Estimates, from a fitted model

For comparison, S3Ga has an ML-estimated bulk modulus of 20.5 gigapascals.